Estimated by a model fitted to DFT

[ML-HSE06] monoclinic HfO2, Te_O-H_i pair (remark: shallow levels aren't counted): +1/-1 thermodynamic level (from VBM) = 4.03 eV
[ML-HSE06] 4H-SiC, interstitial Cu beside a P_Si substitution: pair binding energy for a Fermi level at the valence band's top = -0.42 eV